Surrogate-model predictions

{"compound": "MgAg(111) (Pm-3m) on a CdS(10-10) (P63mc) substrate", "method": "ML-estimated r2SCAN+rVV10", "remark": "this method failed a lab check: work of separation", "work of separation [J m-2]": 1.22}
{"compound": "TiW(110) (Fd-3m) [bcc (110)] on a TiSe2(0001) (P-3m1) substrate", "method": "ML-estimated r2SCAN+rVV10", "work of separation [J m-2]": 2.12}
{"compound": "PrHg(110) (Pm-3m) on a Pd3S(110) (Cmcm) substrate", "method": "ML-estimated r2SCAN+rVV10", "work of separation [J m-2]": 3.18}
{"compound": "NbIr3(110) (Pm-3m) on a HfRu(100) (Pm-3m) substrate", "method": "ML-estimated r2SCAN+rVV10", "work of separation [J m-2]": 5.72}
{"compound": "CuSe2(101) (Pnnm) on a Pm(0001) (P63/mmc) substrate", "method": "ML-estimated r2SCAN+rVV10", "work of separation [J m-2]": 3.41}
{"compound": "Te(10-10) (P3121) on a Cu2CdSiTe4(110) (I-42m) substrate", "method": "ML-estimated r2SCAN+rVV10", "work of separation [J m-2]": 0.39}
{"compound": "RbDyO2(10-14) (R-3m) on a Rb2S(110) (Fm-3m) substrate", "method": "ML-estimated r2SCAN+rVV10", "work of separation [J m-2]": 0.49}
{"compound": "MgAu(111) (Pm-3m) on an Ag(110) (Fm-3m) substrate", "method": "ML-estimated r2SCAN+rVV10", "work of separation [J m-2]": 2.17}
{"compound": "HfC(100) (Fm-3m) on a TaNi2(001) (I4/mmm) substrate", "method": "ML-estimated r2SCAN+rVV10", "work of separation [J m-2]": 4.27}
{"compound": "Ni3Sn4(001) (C2/m) on a PbS(100) (Fm-3m) substrate", "method": "ML-estimated r2SCAN+rVV10", "remark": "this method failed a lab check: work of separation", "work of separation [J m-2]": 0.91}
{"compound": "SrCN2(01-12) (R-3m) on a Ba2ZnAs2(010) (Ibam) substrate", "method": "ML-estimated r2SCAN+rVV10", "work of separation [J m-2]": 0.5}
{"compound": "Zr3O(10-11) (R-3c) on a Zn(0001) (P63/mmc) substrate", "method": "ML-estimated r2SCAN+rVV10", "work of separation [J m-2]": 2.66}